A fitted model's guesses for real and hypothetical materials.

With ML-r2SCAN+rVV10, we obtain for PbSn3O8 (lead tin oxide) (space group P-3m1) a shear modulus of 51 GPa.

Calculations on the (110) face of Li2BaS2 (lithium barium sulfide) (space group I4/mmm) with ML-r2SCAN+rVV10 yield an ionization energy of 4.7 eV.